Machine-learning estimates, not calculations

estimated r2SCAN+rVV10 gives α-Ti3SiC2(10-12)/hexagonal GaS(0001) (remark: this method failed a lab check: work of separation) a work of interfacial separation of 0.62 J m-2.
estimated r2SCAN+rVV10 predicts that P63/mmc Os(10-11) on P4/mmm NbRu(101) has a work of interfacial separation of 6.47 J m-2.